Approximate values from a learned model.

[an ML model of a dielectric-dependent hybrid+SOC] interface of K0.5Na0.5Ta0.75Nb0.25O3 with SrHf0.25Sn0.75O3, strained to KSbO3 (001) (remark: this method failed a lab check): VBO (K0.5Na0.5Ta0.75Nb0.25O3 relative to SrHf0.25Sn0.75O3) = 0.51 eV